# Values estimated by a neural network for known or invented materials (not simulated directly)

compound & space group & theory & remark & result \\
\hline
Cu$_2$TiWO$_6$ & R3, #146 & ML-r2SCAN+U & - & hole mass 5 m_e \\
junction between ZnO and Mg$_{0.1875}$Cd$_{0.125}$Zn$_{0.6875}$O on a (10$\bar{1}$0) Cd$_{0.1875}$Zn$_{0.8125}$O substrate & - & ML-HSE06 + spin-orbit coupling & this method failed a lab check & electron barrier from the first layer into the second 0.0 eV \\